| Crystal | Space group | Functional | Enthalpy of formation [eV per atom] |
|---|---|---|---|
| PtPd5Ti6 | Immm | ML-r2SCAN | -0.6 |
| Y5Ga2CuPSe8 | R3m | ML-r2SCAN | -1.6 |
| HgBa4Te4F14 | P-4m2 | ML-r²SCAN+rVV10 | -3.0 |
| Ge2As2IrRu2Pt | Pmc21 | ML-r2SCAN | -0.4 |